ML-r²SCAN and r²SCAN+rVV10 gives monoclinic Sb$_2$S$_3$ (antimony trisulfide) in C2/m an optical dielectric constant of 9.9.

ML-HSE06 hybrid DFT predicts that monoclinic KCeS$_2$ in C2/c has an optical dielectric constant of 4.21.